Machine-learning estimates, not calculations

| Formula | Symmetry | System | Functional | Migration barrier [eV] |
|---|---|---|---|---|
| La2O3 | P-3m1 | vacancy-assisted diffusion of substitutional P on O sites, hexagonal, charge state +1 | ML-DFT-r2SCAN | 1 |